The following values are all machine-learning estimates of the named functional's results, rather than calculations or measurements. Some random noise has been added.

For B occupying one Si site at the interface of SrGe on Si(110) (remark: an idealized interface), the ML-r²SCAN interfacial dopant segregation energy is -0.6 eV.
The ML-r²SCAN data give the bulk-to-interface transfer energy (dopant energy at the best interface site minus that in the semiconductor) for the Mn interstitial sitting between the TaCr$_{2}$ film and the Ge(001) surface (remark: an idealized interface) as -2.57 eV.
The ML-r²SCAN interfacial segregation energy for Be on the Ge sublattice placed at the amorphous TiZrO$_{4}$-on-Ge(001) interface (remark: an idealized interface; a learned potential made the glass) is about -2.0 eV.
Estimated interface segregation energy (lowest-energy interface site minus semiconductor bulk site) for Hf$_{2}$Ga$_{3}$ (relaxed from COD 1522706) on Si(110) with a single Cr interstitial at the interface (remark: an idealized interface) (ML-r²SCAN): -3.76 eV.
ML-r²SCAN segregation energy (final minus initial energy as the dopant leaves the semiconductor interior for the best interface site) for the Ga_Si substitutional defect at the buried interface of Mo$_{3}$Ga-covered Si(111) (remark: an idealized interface): -0.6 eV.
System: the TiC (rock salt)/Si(111) interface with substitutional Sn on the Si site (remark: an idealized interface); functional: ML-r²SCAN; bulk-to-interface transfer energy (dopant energy at the best interface site minus that in the semiconductor): -0.8 eV.
At the ML-r²SCAN level, the bulk-to-interface segregation energy for the Zn_i defect where Eu meets Ge(001) (remark: an idealized interface) is -2.9 eV.
If you need the segregation energy per atom (most stable interface position minus a position inside the semiconductor) for the Fe_i defect located at the Si(001)/Os (hcp) boundary (remark: an idealized interface), ML-r²SCAN gives -1.4 eV.
Entry for Ga occupying one Si site at the buried interface of amorphous Nb$_{0.9}$Ti$_{0.1}$O$_{2.45}$-covered SiGe(001) (remark: an idealized interface; a learned potential made the glass): ML-r²SCAN dopant segregation energy (positive if the dopant prefers the semiconductor interior to every interface site) = -0.9 eV.
ML-r²SCAN puts the segregation energy per atom (most stable interface position minus a position inside the semiconductor) for an extra C atom between lattice sites located at the Si(001)/Zr$_{3}$In (relaxed from COD 1539279) boundary (remark: an idealized interface) at about -3.5 eV.
The ML-r²SCAN result for the interfacial dopant segregation energy of one C atom in place of a host Si atom at the buried interface of Er$_{5}$Si$_{3}$-covered Si(111) (remark: an idealized interface) is -0.6 eV.
With exchange and correlation described by ML-r²SCAN, the dopant segregation energy for interstitial C at the plane of contact between Ga and Si(001) (remark: an idealized interface) is -1.7 eV.
Result for one Ru atom in an interstitial position at the junction of Sn and Si(001) (remark: an idealized interface), ML-r²SCAN level, minimum segregation energy (interface minus semiconductor interior, at the most favourable site): -2.1 eV.
Estimated segregation energy (dopant energy at the best interface site minus that inside the semiconductor) for the Be_Si substitutional defect at the interface that Si(001) forms with Cd (remark: an idealized interface) (ML-r²SCAN): -1.2 eV.
The entry for substitutional Mg on the Si site at the plane of contact between EuSi$_{2}$ (ThSi2 type) and Si(001) (remark: an idealized interface) records the ML-r²SCAN interface segregation energy (lowest-energy interface site minus semiconductor bulk site) as -4.0 eV.
